Approximate values: calculated results with some random noise added.

Approximate r2SCAN+rVV10 with HSE06 band edges p-type SBH for TmMg (110) deposited on Ca2GeO4 (010) (remark: this method failed a lab check: a barrier's change between two metals on one substrate; 4f levels left out): 5.3 eV.
Question: For interstitial Sb in the amorphous film of an a-Ti0.50Si0.50/Si contact (site 2, 3 Ti and 6 Si neighbors, wide sample 7), what is the energy of segregation from the bulk in approximate HSE06+SOC? Answer: about -0.66 eV.
With the approximate r2SCAN+rVV10 with HSE06 band edges functional, the p-type SBH for Ni2Si (100) deposited on BAs (110) (remark: this method failed a lab check: a barrier's change between two metals on one substrate) works out to 0.24 eV.
Result for a Ga–Li defect pair (Ga_{Si}–Li_{i}) in alpha-quartz silica (remark: Ga_Si–Li_i can rearrange into a lower defect), approximate PBE0 level, E(+1/0) - E_VBM: about 1.4 eV.
For a system consisting of gold containing dissolved platinum at 850 kelvin, the approximate r²SCAN GB segregation energy at the energetically preferred site is about 0.31 eV.
Here the vacancy formation energy E_f for Mg migration by the vacancy mechanism in Ti (P63/mmc, hcp, on Ti's site, paired with a vacancy of Ti) is given by approximate r²SCAN as about 2.27 eV.
When In0.0625Al0.4375Ga0.5N/Al0.5625Ga0.4375N on GaN(0001) (remark: this method failed a lab check: barrier for holes) is treated with approximate HSE06+SOC, the valence band step from the second layer to the first layer is 0.06 eV.
System: Cmcm Hf3AlN(001) on R-3 CaSnO3(10-14) (remark: this method failed a lab check: a barrier's change between two metals on one substrate); functional: approximate r2SCAN+rVV10 with HSE06 band edges; p-type SBH: about 4.55 eV.
For the association energy for neutral pair from neutral constituents (positive if bound) of a Hf–Si defect pair (Hf_{Zr}–Si_{Zr}) in monoclinic zirconia (P21/c), approximate HSE yields about 0.01 eV.
With the approximate r²SCAN functional, the lowest energy found relative to the nearest-neighbour configuration for defects 4.54 Å apart in charge state -1 for an As–Cd defect pair (As_{N}–Cd_{Ga}) in wurtzite gallium nitride (P63mc) (remark: As_N–Cd_Ga can rearrange into a lower defect) works out to -0.30 eV.
The approximate r²SCAN functional places the activation energy of diffusion for migration of the Sn_{W}–Va_{W} pair in bcc tungsten (Im-3m) at 5.23 eV.
Approximate HSE | a Cd–S defect pair (Cd_{Ga}–S_{N}) in wurtzite gallium nitride | association energy for neutral pair from neutral constituents (positive if bound) | 3.89 eV
Modelling Sc_Al, Sc_Ga or Sc_In at the In0.5Al0.5P/In0.5Ga0.5P(001) interface (0.78×10¹⁴ cm⁻²) with approximate r²SCAN, one finds that the E_seg (relative to bulk In0.5Ga0.5P) is 0.0 eV.
The E(+1/0) - E_VBM that approximate HSE assigns to a Sn–Zr defect pair (Sn_{Si}–Zr_{Si}) in low quartz (silica) is about 0.60 eV.
Result for the Ru Σ7(0001) twist GB with O_i at site 1 and P_Ru at the loose site, approximate r2SCAN (VASP, on a learned potential's structure, coarse mesh) level, per-defect segregation energy: about -1.50 eV.
